Estimates, from a fitted model

For each compound: ML-estimated thermal conductivity [W/(cm K)]; ML-estimated highest phonon frequency [wavenumbers]; ML-estimated θ_D [K]
Cu3PdP7: 0.028, 477, 390
Mg3Ge2Te6 (#163): 0.013, 298, 180
Co0.6Rh3.4: 1.0, 239, 470
Cs2Al2As2S7: 0.009, 512, 180
F-43m NbRhSb: 0.070, 223, 260
Ca2EuSb2: 0.026, 178, 220
Cu3NbS3.85Se0.15: 0.036, 432, 290
tristrontium diarsenide: 0.015, 178, 230
manganese(IV) fluoride (#217): 0.023, 708, 300
Ta2Pd3S8: 0.042, 464, 210
Al0.9In0.1Sb: 0.13, 333, 280
Cs7Mo2Br3Cl12: 0.0058, 320, 130
LiY0.2Lu0.8F4: 0.038, 507, 370
TmFeAl: 0.09, 311, 300
DyAsSe2O: 0.016, 518, 220
Ni0.8Mn0.2PS3: 0.044, 619, 240
KLuTe2: 0.021, 151, 180
Mn1.96Pt0.04V2O7: 0.032, 887, 400
SrRuO2.88S0.12: 0.022, 752, 390
ErMn2Al4 (#139): 0.16, 378, 450
Cs2Nb6CdCl18: 0.012, 417, 200
RbCu2S2: 0.041, 314, 240
BaZnSi3O8: 0.019, 1144, 420
ZnGeSb2: 0.074, 237, 260
PdSnSe4: 0.042, 250, 190
Fe1.97Mg0.03SiO4: 0.030, 952, 510
Li2ZrSeO6: 0.036, 860, 580
CuBiSeBr2: 0.0069, 201, 160
NiAgSe: 0.039, 227, 210
LaCu3As8S10: 0.011, 375, 260
InGeSe3: 0.015, 323, 190
CeFe5ClO11: 0.043, 808, 450